Estimates for ideal, clean interfaces

formula, theory, remark, work of separation [J/m²]
CoSi(111)/CaMg2N2(0001), ML-estimated r2SCAN+rVV10, this method failed a lab check: work of separation, 2.53